Estimates, from a fitted model

Table. ML-estimated in-plane lattice constant [ångströms].
Pm3̄m Ni₀.₉₅₄₅Al₀.₉₂₂Ge₀.₁₀₄W₀.₀₁₉₅ | 3.78
P4/mmm CCeNi₂Si₂ | 3.99
P3₁21 AsRbS₃ | 8.5
P6₃/mmc NbSe₁.₃₇S₀.₆₃ | 3.38
B2 CuLu | 3.39
intermetallic FeHf (P6₃/mmc) | 3.27
Cs₂NaPrF₆ (cesium sodium praseodymium fluoride) (Fm3̄m) | 9.2
CrGaAs (chromium gallium arsenide) (P4/nmm) | 3.71
RbNdF₄ (rubidium neodymium fluoride) (Fm3̄m) | 6.7
P31c CuTeH₅C₂SN | 9.5
P63/mmc RuMn | 2.92
R3m K3Lu6BrO10 | 6.09
I41/amd Y4Ge2S3O7 | 10.5
Fd-3m NaAg0.6Au1.4 | 8.3
Fd-3m Tm0.93Dy0.07Al2 | 8.0
P3̄ FeLaS₆Te | 7.5